Machine-learning estimates, not calculations

1. Fm-3m Co(100) on P41212 SiO2(101): estimated r2SCAN+rVV10 (remark: this method failed a lab check: work of separation) ideal work of separation 1.76 J/m2
2. KH(100) (Fm-3m) covered by NiAl(110) (Pm-3m): estimated r2SCAN+rVV10 (remark: this method failed a lab check: work of separation) ideal work of separation 0.49 J/m2
3. Dy(0001) (P6_3/mmc) covered by Nb(111) (Im-3m): estimated r2SCAN+rVV10 ideal work of separation 3.1 J/m2
4. P-31m Ta2N(11-2-1) on Fm-3m Pd(111): estimated r2SCAN+rVV10 ideal work of separation 4.65 J/m2
5. ZrMo2(100) (Fd-3m) covered by VRh3(100) (Pm-3m): estimated r2SCAN+rVV10 ideal work of separation 5.25 J/m2
6. P42/mnm GeO2(100) on P63/mmc WS2(0001): estimated r2SCAN+rVV10 ideal work of separation 0.32 J/m2
7. TiB2(10-12) (P6/mmm) covered by LaPd3(110) (Pm-3m): estimated r2SCAN+rVV10 ideal work of separation 3.53 J/m2
8. CaMgC2O6(10-11) (R-3) covered by RbO(011) (Immm): estimated r2SCAN+rVV10 ideal work of separation 0.64 J/m2
9. ZnO(11-20) (P6_3mc) covered by Sn(100) (I4_1/amd): estimated r2SCAN+rVV10 (remark: this method failed a lab check: work of separation) ideal work of separation 0.93 J/m2
10. NaInSe2(01-12) (R-3m) covered by TiIr3(110) (Pm-3m): estimated r2SCAN+rVV10 (remark: this method failed a lab check: work of separation) ideal work of separation 2.21 J/m2
11. W2B(211) (I4/mcm) covered by Nb6C5(11-1) (C2/m): estimated r2SCAN+rVV10 ideal work of separation 3.99 J/m2
12. YCo5(0001) (P6/mmm) covered by TaN(11-20) (P-6m2): estimated r2SCAN+rVV10 ideal work of separation 4.04 J/m2
13. KSnAs(10-10) (P6_3mc) covered by Zr(10-11) (P6_3/mmc): estimated r2SCAN+rVV10 (remark: this method failed a lab check: work of separation) ideal work of separation 2.13 J/m2
14. V2MoO8(010) (Cmm2) covered by As2Te3(001) (C2/m): estimated r2SCAN+rVV10 ideal work of separation 0.62 J/m2
15. Fm-3m Au(100) on Pm-3m Pd3Sn(100): estimated r2SCAN+rVV10 ideal work of separation 3.5 J/m2
16. BP(110) (F-43m) covered by ScPd3(110) (Pm-3m): estimated r2SCAN+rVV10 (remark: this method failed a lab check: work of separation) ideal work of separation 2.67 J/m2
17. Ca(001)/TaB(111) interface: estimated r2SCAN+rVV10 (remark: this method has passed no lab check, and failed one on pairs that react) ideal work of separation 2.18 J/m2
18. NiAs(10-10) (P6_3/mmc) covered by CaTi2O4(001) (Cmcm): estimated r2SCAN+rVV10 ideal work of separation 1.81 J/m2
19. P63/mmc Ta2AlC(0001) on Fm-3m Al(111): estimated r2SCAN+rVV10 ideal work of separation 4.05 J/m2
20. Pnma ZrGe(001) on P-3m1 La2O3(0001): estimated r2SCAN+rVV10 (remark: this method failed a lab check: work of separation) ideal work of separation 1.66 J/m2
21. Se(10-10) (P3_121) covered by LuIr2(100) (Fd-3m): estimated r2SCAN+rVV10 (remark: this method failed a lab check: work of separation) ideal work of separation 3.39 J/m2
22. LiTl(100) (Pm-3m) covered by CuAl2(110) (I4/mcm): estimated r2SCAN+rVV10 ideal work of separation 1.57 J/m2
23. P21/m HfSe3(001) on Pnma GdGaO3(001): estimated r2SCAN+rVV10 ideal work of separation 0.68 J/m2
24. ZnSe(110) (F-43m) covered by VB(010) (Cmcm): estimated r2SCAN+rVV10 (remark: this method failed a lab check: work of separation) ideal work of separation 2.27 J/m2
25. TlI(010) (Cmcm) covered by MoP(10-11) (P-6m2): estimated r2SCAN+rVV10 (remark: this method failed a lab check: work of separation) ideal work of separation 0.88 J/m2
26. Pm-3m Ba3SnO(110) on Pm-3m LaMg(110): estimated r2SCAN+rVV10 ideal work of separation 0.83 J/m2
27. Pm-3n V3Ge(110) on P-4m2 Si3Ge(112) [diamond structure (110)]: estimated r2SCAN+rVV10 (remark: this method failed a lab check: work of separation) ideal work of separation 4.33 J/m2
28. HfSi(210) (Pnma) covered by PdCoO2(01-15) (R-3m): estimated r2SCAN+rVV10 ideal work of separation 3.21 J/m2
29. RuAl(110)/YTaO4(−111) interface: estimated r2SCAN+rVV10 (remark: this method failed a lab check: a work of adhesion's change between two substrates) ideal work of separation 1.19 J/m2
30. Ca2Sn(100) (Pnma) covered by CaSb2O6(11-20) (P-31m): estimated r2SCAN+rVV10 ideal work of separation 2.32 J/m2
31. P63/mmc Ru(10-10) on Pm-3m ThRh3(100): estimated r2SCAN+rVV10 ideal work of separation 4.99 J/m2
32. Fm-3m HfN(100) on Fm-3m Cu(110): estimated r2SCAN+rVV10 ideal work of separation 2.34 J/m2